AlAs/Si₀.₅₃₁₂₅Ge₀.₄₆₈₇₅ (substrate: InP(001)) was studied in ML-HSE06 + spin-orbit coupling (remark: this method failed a lab check), where its band offset VBM(AlAs) − VBM(Si₀.₅₃₁₂₅Ge₀.₄₆₈₇₅) equals -0.8 eV.
Within ML-HSE06 + spin-orbit coupling, Al₀.₆₂₅Ga₀.₃₇₅Sb/InAs₀.₆₂₅P₀.₃₇₅ (substrate: GaSb(001)) (remark: this method failed a lab check) is found to have a band offset VBM(Al₀.₆₂₅Ga₀.₃₇₅Sb) − VBM(InAs₀.₆₂₅P₀.₃₇₅) of 0.4 eV.
AlAs0.4375Sb0.5625/Al0.6875Ga0.3125Sb on GaSb(001) was studied in ML-HSE06 + spin-orbit coupling (remark: this method failed a lab check), where its band offset VBM(AlAs₀.₄₃₇₅Sb₀.₅₆₂₅) − VBM(Al₀.₆₈₇₅Ga₀.₃₁₂₅Sb) equals -0.3 eV.
GaAs/Al₀.₆₂₅Ga₀.₃₇₅As₀.₈₇₅Sb₀.₁₂₅ (substrate: In₀.₁₂₅Al₀.₈₇₅As(001)) was studied in ML-HSE06 + spin-orbit coupling (remark: this method failed a lab check), where its band offset VBM(GaAs) − VBM(Al₀.₆₂₅Ga₀.₃₇₅As₀.₈₇₅Sb₀.₁₂₅) equals 0.2 eV.
Within ML-HSE06 + spin-orbit coupling, InAs₀.₁₈₇₅P₀.₈₁₂₅/MgS₀.₄₃₇₅Te₀.₅₆₂₅ (substrate: GaSb(001)) (remark: this method failed a lab check) is found to have a band offset VBM(InAs₀.₁₈₇₅P₀.₈₁₂₅) − VBM(MgS₀.₄₃₇₅Te₀.₅₆₂₅) of 0.7 eV.
In₀.₆₈₇₅Al₀.₃₁₂₅P/AlAs₀.₆₈₇₅P₀.₀₆₂₅Sb₀.₂₅ (substrate: GaAs(001)) was studied in ML-HSE06 + spin-orbit coupling (remark: this method failed a lab check), where its band offset VBM(In₀.₆₈₇₅Al₀.₃₁₂₅P) − VBM(AlAs₀.₆₈₇₅P₀.₀₆₂₅Sb₀.₂₅) equals -0.5 eV.
Within ML-HSE06 + spin-orbit coupling, In₀.₁₈₇₅Al₀.₁₈₇₅Ga₀.₆₂₅N/In₀.₂₅Al₀.₄₃₇₅Ga₀.₃₁₂₅N (substrate: GaN(101̄0)) (remark: this method failed a lab check) is found to have a band offset VBM(In₀.₁₈₇₅Al₀.₁₈₇₅Ga₀.₆₂₅N) − VBM(In₀.₂₅Al₀.₄₃₇₅Ga₀.₃₁₂₅N) of 0.1 eV.
In0.0625Al0.9375P/GaAs0.625P0.0625Sb0.3125 on Al0.5Ga0.5P(001) was studied in ML-HSE06 + spin-orbit coupling (remark: this method failed a lab check), where its band offset VBM(In₀.₀₆₂₅Al₀.₉₃₇₅P) − VBM(GaAs₀.₆₂₅P₀.₀₆₂₅Sb₀.₃₁₂₅) equals -1.7 eV.
Within ML-HSE06 + spin-orbit coupling, InAs/Zn₀.₅Mg₀.₅Te (substrate: Zn₀.₁₂₅Cd₀.₈₇₅Se(001)) (remark: this method failed a lab check) is found to have a band offset VBM(InAs) − VBM(Zn₀.₅Mg₀.₅Te) of 0.3 eV.
In₀.₇₅Al₀.₂₅As₀.₆₂₅P₀.₃₇₅/Ge (substrate: InP(001)) was studied in ML-HSE06 + spin-orbit coupling (remark: this method failed a lab check), where its band offset VBM(In₀.₇₅Al₀.₂₅As₀.₆₂₅P₀.₃₇₅) − VBM(Ge) equals -0.9 eV.
Within ML-HSE06 + spin-orbit coupling, In₀.₆₈₇₅Al₀.₁₈₇₅Ga₀.₁₂₅As/In₀.₇₅Ga₀.₂₅As₀.₃₇₅P₀.₆₂₅ (substrate: InP(001)) (remark: this method failed a lab check) is found to have a band offset VBM(In₀.₆₈₇₅Al₀.₁₈₇₅Ga₀.₁₂₅As) − VBM(In₀.₇₅Ga₀.₂₅As₀.₃₇₅P₀.₆₂₅) of 0.2 eV.
Within ML-HSE06 + spin-orbit coupling, Al0.0625Ga0.9375As/ZnSe on GaAs(001) (remark: this method failed a lab check) is found to have a band offset VBM(Al₀.₀₆₂₅Ga₀.₉₃₇₅As) − VBM(ZnSe) of 0.9 eV.
Within ML-HSE06 + spin-orbit coupling, GaN/In₀.₁₈₇₅Al₀.₈₁₂₅N (substrate: AlN(0001)) (remark: this method failed a lab check) is found to have a band offset VBM(GaN) − VBM(In₀.₁₈₇₅Al₀.₈₁₂₅N) of 0.3 eV.
Within ML-HSE06 + spin-orbit coupling, Si0.8125Ge0.1875/Si0.78125Ge0.21875 on Ge(110) (remark: this method failed a lab check) is found to have a band offset VBM(Si₀.₈₁₂₅Ge₀.₁₈₇₅) − VBM(Si₀.₇₈₁₂₅Ge₀.₂₁₈₇₅) of 0.0 eV.
In₀.₆₈₇₅Ga₀.₃₁₂₅As₀.₈₁₂₅P₀.₁₈₇₅/In₀.₃₇₅Al₀.₆₂₅As (substrate: GaSb(110)) was studied in ML-HSE06 + spin-orbit coupling (remark: this method failed a lab check), where its band offset VBM(In₀.₆₈₇₅Ga₀.₃₁₂₅As₀.₈₁₂₅P₀.₁₈₇₅) − VBM(In₀.₃₇₅Al₀.₆₂₅As) equals 0.2 eV.
MgS₀.₉₃₇₅Se₀.₀₆₂₅/GaAs₀.₆₂₅Sb₀.₃₇₅ (substrate: GaAs(001)) was studied in ML-HSE06 + spin-orbit coupling (remark: this method failed a lab check), where its band offset VBM(MgS₀.₉₃₇₅Se₀.₀₆₂₅) − VBM(GaAs₀.₆₂₅Sb₀.₃₇₅) equals -2.5 eV.
GaSb/In₀.₆₈₇₅Ga₀.₃₁₂₅P₀.₃₁₂₅Sb₀.₆₈₇₅ (substrate: GaSb(001)) was studied in ML-HSE06 + spin-orbit coupling (remark: this method failed a lab check), where its band offset VBM(GaSb) − VBM(In₀.₆₈₇₅Ga₀.₃₁₂₅P₀.₃₁₂₅Sb₀.₆₈₇₅) equals 0.1 eV.
GaAs0.6875Sb0.3125/In0.1875Al0.75Ga0.0625As0.625Sb0.375 on In0.625Al0.375As(001) was studied in ML-HSE06 + spin-orbit coupling (remark: this method failed a lab check), where its band offset VBM(GaAs₀.₆₈₇₅Sb₀.₃₁₂₅) − VBM(In₀.₁₈₇₅Al₀.₇₅Ga₀.₀₆₂₅As₀.₆₂₅Sb₀.₃₇₅) equals 0.4 eV.
InAs/Hg₀.₃₇₅Zn₀.₂₅Cd₀.₃₇₅S₀.₇₅Te₀.₂₅ (substrate: InP(110)) was studied in ML-HSE06 + spin-orbit coupling (remark: this method failed a lab check), where its band offset VBM(InAs) − VBM(Hg₀.₃₇₅Zn₀.₂₅Cd₀.₃₇₅S₀.₇₅Te₀.₂₅) equals 0.7 eV.
In0.4375Ga0.5625As0.625P0.375/Ge on GaAs(001) was studied in ML-HSE06 + spin-orbit coupling (remark: this method failed a lab check), where its band offset VBM(In₀.₄₃₇₅Ga₀.₅₆₂₅As₀.₆₂₅P₀.₃₇₅) − VBM(Ge) equals -0.6 eV.
Within ML-HSE06 + spin-orbit coupling, GaAs/In0.125Al0.0625Ga0.8125As0.6875Sb0.3125 on AlAs(001) (remark: this method failed a lab check) is found to have a band offset VBM(GaAs) − VBM(In₀.₁₂₅Al₀.₀₆₂₅Ga₀.₈₁₂₅As₀.₆₈₇₅Sb₀.₃₁₂₅) of -0.5 eV.
ZnS0.0625Se0.9375/In0.5Al0.5As on InP(001) was studied in ML-HSE06 + spin-orbit coupling (remark: this method failed a lab check), where its band offset VBM(ZnS₀.₀₆₂₅Se₀.₉₃₇₅) − VBM(In₀.₅Al₀.₅As) equals -0.5 eV.
In₀.₆₂₅Ga₀.₃₇₅As/CdS₀.₅₆₂₅Se₀.₄₃₇₅ (substrate: InP(001)) was studied in ML-HSE06 + spin-orbit coupling (remark: this method failed a lab check), where its band offset VBM(In₀.₆₂₅Ga₀.₃₇₅As) − VBM(CdS₀.₅₆₂₅Se₀.₄₃₇₅) equals 1.0 eV.
Al₀.₄₃₇₅Ga₀.₅₆₂₅As/InP (substrate: GaAs(001)) was studied in ML-HSE06 + spin-orbit coupling (remark: this method failed a lab check), where its band offset VBM(Al₀.₄₃₇₅Ga₀.₅₆₂₅As) − VBM(InP) equals 0.1 eV.